Surrogate-model predictions

- Ti<sub>5</sub>Se<sub>4</sub> (100) (I4/m)/Yb (111) (Fm-3m): ML-estimated r²SCAN+rVV10 work of separation 1.31 J/m²
- Cmcm YGe3(010) on Fm-3m Li2O(111): ML-estimated r²SCAN+rVV10 (remark: this method failed a lab check: work of separation) work of separation 0.83 J/m²
- Pm-3m LaZn(110) on Cmc21 Ge2ON2(010): ML-estimated r²SCAN+rVV10 (remark: this method failed a lab check: work of separation) work of separation 3.5 J/m²
- NiAl (110)/NiSi (011): ML-estimated r²SCAN+rVV10 (remark: this method has passed no lab check, and failed one on pairs that react) work of separation 2.96 J/m²
- I-43m Li3NbO4(100) on F-43m ZnTe(100): ML-estimated r²SCAN+rVV10 work of separation 0.55 J/m²
- LiZn (111) (Fd-3m)/Pt<sub>2</sub>Ge (10-10) (P-62m): ML-estimated r²SCAN+rVV10 work of separation 2.79 J/m²
- PdTe (10-10) (P6<sub>3</sub>/mmc)/V<sub>2</sub>GaC (10-10) (P6<sub>3</sub>/mmc): ML-estimated r²SCAN+rVV10 work of separation 1.27 J/m²
- Pnma GdGaO3(001) on Fm-3m BaF2(111): ML-estimated r²SCAN+rVV10 work of separation 1.2 J/m²
- BiTaO<sub>4</sub> (010) (Pnna)/RbNdS<sub>2</sub> (10-14) (R-3m): ML-estimated r²SCAN+rVV10 work of separation 0.5 J/m²
- ZrN (100) (Fm-3m)/YSe (100) (Fm-3m): ML-estimated r²SCAN+rVV10 work of separation 0.89 J/m²
- Hf(0001) on Sr-ended SrSnO3(010) (orthorhombic perovskite structure): ML-estimated r²SCAN+rVV10 (remark: this method failed a lab check: a work of adhesion's change between two substrates) work of separation 1.65 J/m²
- P6/mmm TiB2(0001) on P63mc BeO(0001)A: ML-estimated r²SCAN+rVV10 (remark: this method failed a lab check: work of separation) work of separation 3.38 J/m²